Estimates for ideal, clean interfaces

According to ML-estimated r2SCAN+rVV10, a film of Ti (0001) on La-ended X1 oxyorthosilicate-type La2SiO5 (010) (remark: this method failed a lab check: a work of adhesion's change between two substrates) has an interfacial cleavage energy of 1.84 J m⁻².